Estimated by a model fitted to DFT

P63/mmc NiSb(0001) on Fm-3m Cs2PtCl6(110) | ML-estimated r²SCAN+rVV10 (remark: this method failed a lab check: work of separation) | W_sep 1.04 J m⁻²
P6_3/mmc Tc(10-11)/Fm-3m LiF(100) interface | ML-estimated r²SCAN+rVV10 (remark: this method failed a lab check: work of separation) | W_sep 0.52 J m⁻²
Pm-3m Ni3Si(100)/P2_1/m HfS3(001) interface | ML-estimated r²SCAN+rVV10 (remark: this method failed a lab check: work of separation) | W_sep 2.24 J m⁻²
Fd-3m SrPd2(100)/Pm-3m KTaO3(110) interface | ML-estimated r²SCAN+rVV10 (remark: this method failed a lab check: work of separation) | W_sep 1.26 J m⁻²
Fm-3m Ac(111)/Pm-3n V3Ge(111) interface | ML-estimated r²SCAN+rVV10 | W_sep 2.76 J m⁻²
Pm-3m TbMg(110)/Pm-3m BaZrO3(110) interface | ML-estimated r²SCAN+rVV10 (remark: this method failed a lab check: work of separation) | W_sep 1.62 J m⁻²
C2/m TaAs2(20-1)/Fm-3m PaN(100) interface | ML-estimated r²SCAN+rVV10 | W_sep 2.56 J m⁻²
Fd-3m Y2Ti2O7(100) on Fm-3m RbBr(100) | ML-estimated r²SCAN+rVV10 | W_sep 0.64 J m⁻²
Fm-3m Pd(100)/F-43m BeS(100) interface | ML-estimated r²SCAN+rVV10 (remark: this method failed a lab check: work of separation) | W_sep 1.83 J m⁻²
Fm-3m Ni(110)/Cmc2_1 SrBi2Ta2O9(100) interface | ML-estimated r²SCAN+rVV10 (remark: this method failed a lab check: work of separation) | W_sep 1.82 J m⁻²
Mo(110) coating on LaPO4(001) | ML-estimated r²SCAN+rVV10 (remark: this method failed a lab check: a work of adhesion's change between two substrates) | W_sep 1.1 J m⁻²
Fm-3m ZrB12(100)/P4/nmm BiOF(001) interface | ML-estimated r²SCAN+rVV10 (remark: this method failed a lab check: work of separation) | W_sep 1.13 J m⁻²
I4/mmm TiAl3(001)/P-3m1 SnS2(0001) interface | ML-estimated r²SCAN+rVV10 (remark: this method failed a lab check: work of separation) | W_sep 2.53 J m⁻²
Im-3m V(110)/R-3m LiPb(10-11) interface | ML-estimated r²SCAN+rVV10 | W_sep 2.38 J m⁻²
Fd-3m LaPt2(110) on F-43m BN(110) | ML-estimated r²SCAN+rVV10 (remark: this method failed a lab check: work of separation) | W_sep 1.59 J m⁻²
P2_1/m TaS3(10-1)/Fm-3m RbBr(110) interface | ML-estimated r²SCAN+rVV10 (remark: this method failed a lab check: work of separation) | W_sep 0.26 J m⁻²
I4/mcm Ir3Si(101)/P6/mmm NbAu2(10-10) interface | ML-estimated r²SCAN+rVV10 | W_sep 5.6 J m⁻²
Pm-3m VRh3(110)/P2/c ScTaO4(110) interface | ML-estimated r²SCAN+rVV10 (remark: this method failed a lab check: work of separation) | W_sep 1.92 J m⁻²
P6_3/mmc Ti2GaC(10-10)/R-3m AgScO2(01-12) interface | ML-estimated r²SCAN+rVV10 (remark: this method failed a lab check: work of separation) | W_sep 1.8 J m⁻²
R-3c LaCuO3(01-12) on I-42d CuBSe2(101) | ML-estimated r²SCAN+rVV10 (remark: this method failed a lab check: work of separation) | W_sep 1.42 J m⁻²
R-3m Y2C(0001)/P-3m1 SrMg2N2(10-11) interface | ML-estimated r²SCAN+rVV10 (remark: this method failed a lab check: work of separation) | W_sep 0.78 J m⁻²
Fm-3m TaN(100)/F-43m GaN(100) interface | ML-estimated r²SCAN+rVV10 (remark: this method failed a lab check: work of separation) | W_sep 4.46 J m⁻²
P-3m1 NiTe2(0001)/R-3m RbLaS2(10-14) interface | ML-estimated r²SCAN+rVV10 (remark: this method failed a lab check: work of separation) | W_sep 0.38 J m⁻²
Fm-3m RbH(110)/Immm CsO(010) interface | ML-estimated r²SCAN+rVV10 | W_sep 0.33 J m⁻²
Li(110) coating on TaSi2(10−11) | ML-estimated r²SCAN+rVV10 (remark: this method has passed no lab check, and failed one on pairs that react) | W_sep 1.99 J m⁻²
I4/mmm Bi2O2Se(103)/R-3m RbSmSe2(0001) interface | ML-estimated r²SCAN+rVV10 | W_sep 0.32 J m⁻²
R32 Ni3Se2(01-12)/R-3m Sr2NI(10-14) interface | ML-estimated r²SCAN+rVV10 (remark: this method failed a lab check: work of separation) | W_sep 0.42 J m⁻²
Ru(0001) coating on Na2O(111) | ML-estimated r²SCAN+rVV10 (remark: this method failed a lab check: a work of adhesion's change between two substrates) | W_sep 0.76 J m⁻²
Pnma Cr3C2(001) on I4/mcm RbN3(001) | ML-estimated r²SCAN+rVV10 (remark: this method failed a lab check: work of separation) | W_sep 1.96 J m⁻²
I4/mmm VNi3(001) on Fm-3m Na2Se(111) | ML-estimated r²SCAN+rVV10 (remark: this method failed a lab check: work of separation) | W_sep 0.65 J m⁻²
P4/nmm InBi(001)/Fd-3m ScNi2(100) interface | ML-estimated r²SCAN+rVV10 | W_sep 2.08 J m⁻²
I-42m Ag2BaGeS4(100)/P2_1/c HfO2(10-1) interface | ML-estimated r²SCAN+rVV10 | W_sep 0.54 J m⁻²